A fitted model's guesses for possibly hypothetical materials (not calculations)

Calculations on a (011)-oriented surface of GdCsS2 in P-1 with ML-r2SCAN+rVV10 yield a γ_surf of 0.49 J m-2.

Calculations on ZnCo3Hf2 in P4mm with ML-r2SCAN yield an elastic shear modulus of 76 GPa.

With ML-r2SCAN with HSE06 band edges, we obtain for β-Ga2O3(010) contacted by Nb3Rh (remark: this method failed a lab check) a Schottky barrier Φ_n of 0.26 eV.

With ML-r2SCAN+U and HSE06, we obtain for SrFe2F8 in C2 a total (electronic + ionic) dielectric constant of 8.7.

Calculations on a (100)-oriented surface of Fe25Hf11Ge12 in P4/mmm with an ML model of the study of adsorption in HSE06 (starting from r2SCAN's structures) yield a S adsorption energy (HSE06) of -3.37 eV.

With ML-r2SCAN+rVV10, we obtain for a (20-1)-oriented surface of MgTlSbS3 in P2_1/m a valence band maximum below the vacuum level of 4.62 eV.

Calculations on the LaScxY1−xO3 (x = 0.75)–LaScxIn1−xO3 (x = 0.5) heterointerface on AgTa0.25Nb0.75O3(001) with an ML model of a dielectric-dependent hybrid + SOC (remark: this method failed a lab check) yield a VBM of the first layer relative to the second layer of 0.01 eV.

Calculations on a (10-1)-oriented surface of BeZn2O3 in P2_1 with ML-r2SCAN yield a γ_surf of 1.15 J m-2.

Calculations on Zr22.6Si11.6O60.5N5.3 glass with ML-r2SCAN+rVV10 (remark: a learned potential made the glass) yield a density (d) of 4.46 g/cm^3.

Calculations on a CaTc/a-Al2O3 gate stack with ML-r2SCAN (remark: a learned potential made the glass; this method failed a lab check) yield an effective work function of the metal on the dielectric of 3.28 eV.

With ML-r2SCAN, we obtain for Si(111) contacted by NiAl, with segregated O an interface energy of -0.38 J m-2.

Calculations on Mg2Co3AlS8 in R-3m with ML-r2SCAN yield a predicted band gap of 1.26 eV.